At the ML-HSE06 with spin–orbit coupling level, MgSe/In0.1875Ga0.8125As0.1875Sb0.8125 on InP0.6875Sb0.3125(001) (remark: this method failed a lab check) shows an Ec(In₀.₁₈₇₅Ga₀.₈₁₂₅As₀.₁₈₇₅Sb₀.₈₁₂₅) - Ec(MgSe) of -0.59 eV.
According to an ML model of the study of adsorption in HSE06 (starting from r2SCAN's structures), the (100) surface of MnRhZrO5 [P21/c] has a HSE06 adsorption energy of H₂O of -1.09 eV.
At the ML-r2SCAN meta-GGA level, BaHf₁₂Mn₂N₆ [I4/mmm] shows a room-temperature resistivity of 55 μΩ-cm.
According to ML-r2SCAN+rVV10 with HSE06 band edges, the tetragonal InGaSb₂(001) [zincblende (100)]/cubic TlCl(110) heterojunction, lattice match 3 has an Ev(InGaSb₂) - Ev(TlCl) of 2.24 eV.
At the ML-r2SCAN+rVV10 level, Ba₂PdZn [R3m] shows an estimated electronic band gap of 0.00 eV.
At the ML-r2SCAN meta-GGA level, InSbO4 [P21/c] shows a compression modulus of 187 GPa.
According to ML-r2SCAN+rVV10 with HSE06 band edges, cubic ZnTe(100) covered by orthorhombic HfSi(001) (remark: this method failed a lab check) has an Ec − EF at the interface of 1.38 eV.
According to ML-r2SCAN meta-GGA, the (10-11) facet of Fe₂C [P-31m] has a γ_surf of 1.88 J m⁻².
At the ML-r2SCAN+rVV10 with HSE06 band edges level, the hexagonal MoTe₂(0001)/rhombohedral GaGeTe(0001) heterojunction shows an Ev(MoTe₂) - Ev(GaGeTe) of -0.43 eV.
According to ML-r2SCAN+D3, amorphous Si16As10Te74 (remark: a learned potential made the glass) has an estimated bandgap energy with band tails omitted of 1.09 eV.
At the ML-r2SCAN meta-GGA level, CeSiO [R-3m] shows a modulus of rigidity of 56 GPa.
At the ML-RPBE level, the (112) facet of ScMg₄Pd₅ [P4/mmm] shows a DFT (RPBE) adsorption energy for O* of -1.23 eV.